Neural-network predictions (not simulated directly).

In0.375Ga0.625As0.875Sb0.125/In0.4375Al0.5Ga0.0625As heterostructure (substrate: InP(110)) | ML-HSE06 + SOC (remark: this method failed a lab check) | hole barrier from the first layer into the second: 0.4 eV
monoclinic Dy2Y6Zn9In9Ga12 in P21/m | ML-DFT-r2SCAN | plasma frequency: 3.2 eV
trigonal HfSe2 (hafnium diselenide) in P-3m1, (0001)-oriented surface | ML-DFT-r2SCAN | surface energy: 0.0 J/m²
triclinic C16H16N2OS(001) surface in P-1, from the bulk band edges | ML-DFT-r2SCAN | ionization potential: 5.2 eV
Pt3Sn(111) on Mo2C(110) (ζ-Fe2N structure) | ML-r2SCAN+rVV10 (remark: this method failed a lab check) | work of separation: 3.8 J/m²
tetragonal Sr2GaTaO6 (strontium gallium tantalate) in I4/m, N_{O} | ML-DFT-HSE06 (remark: further charges may be stable) | transition level above valence band (0/-1): 1.7 eV
cubic Zr2TcIr in Fm-3m | ML-DFT-r2SCAN | resistivity at 300 K: 7 μΩ cm
orthorhombic Y3Ru2PdIn2Sn in Amm2 | ML-DFT-r2SCAN | formation energy: -0.6 eV per atom
monoclinic CaSrMgAsP in Cm | ML-r2SCAN and r2SCAN+rVV10 | static dielectric constant: 15
monoclinic GaBS3 in Cc | ML-r2SCAN+rVV10 | formation energy: -0.6 eV per atom
AlFe2Sb2AsO12 in P3m1 | ML-DFT-r2SCAN | formation energy: -1.7 eV per atom
InxAl1−xAs (x = 0.75)/GaAs heterostructure (substrate: InAs(001)) | ML-HSE06 + SOC (remark: this method failed a lab check) | hole barrier from the first layer into the second: -0.4 eV
orthorhombic KBaAsO4 in Pnma | ML-r2SCAN, quasi-harmonic to first order | mean linear thermal expansion at 300 K by r2SCAN: 19 10⁻⁶/K
TiAl(101)/Bi2S3(100) interface | ML-r2SCAN+rVV10 with HSE06 band edges (remark: this method failed a lab check) | electron barrier: 0.0 eV
AcMg2VN4 in Pmn21 | ML-DFT-r2SCAN | electronic permittivity by r2SCAN: 6.0
Rh(001) on Sb2O3(100) (valentinite structure) | ML-r2SCAN+rVV10 with HSE06 band edges | electron barrier: 1.6 eV
amorphous Si0.69Sr0.31O0.81N0.587 | ML-r2SCAN+rVV10 (remark: a learned potential made the glass) | Young's modulus: 97 GPa
S-doped Au at 700 K | ML-DFT-r2SCAN | free energy of segregation to grain boundaries: -0.7 eV
rhombohedral Li4N4Bi in R-3m | ML-DFT-r2SCAN | resistivity at 300 K: 54 μΩ cm
trigonal AlGeP in P3m1, Si_{P} | ML-r2SCAN with HSE06 band edges (remark: further charges may be stable) | transition level above valence band (0/-1): 0.1 eV
triclinic Tl9Pt2C4I5 in P-1 | ML-r2SCAN+rVV10 | bulk modulus: 23 GPa
cubic ordered NaBr0.25Cl0.75(411) surface in Im-3m | ML-r2SCAN+rVV10 | surface energy: 0.4 J/m²
orthorhombic Sc6In3Si5NiIr3(010) surface in Cmc21 | ML-RPBE | adsorption energy of C by RPBE: 2.4 eV
Cr(110)/Y2Si2O7(111) (thortveitite structure) | ML-r2SCAN+rVV10 (remark: this method failed a lab check) | work of separation: 1.6 J/m²
orthorhombic Zn2SbN3 (zinc antimony nitride) in Cmc21 | ML-DFT-r2SCAN | static dielectric constant: 12
Ga4SiC3 in R-3m | ML-DFT-r2SCAN | static dielectric constant: 22
interface between YPd3 and BP(001) | ML-DFT-r2SCAN | interface energy: 0.7 J/m²
rhombohedral Ce2Pt3Ge(0001) surface in R-3m | ML-DFT-r2SCAN | work function: 2.7 eV
monoclinic SrY4O7 in C2/c | an ML model of a calculation of effective masses (r2SCAN on HSE06's structure, without spin-orbit coupling) | mean hole mass: 2.5 mₑ
tetragonal ScCo2RhB in P4/mmm | ML-DFT-r2SCAN | bulk modulus: 177 GPa
Fe(100) deposited on Ca4Al6O13(100) | ML-r2SCAN+rVV10 (remark: this method failed a lab check) | work of separation: 0.9 J/m²
amorphous Si0.72Ti0.28O1.43N0.38 | an ML model of a learned potential | density: 2.8 g/cm³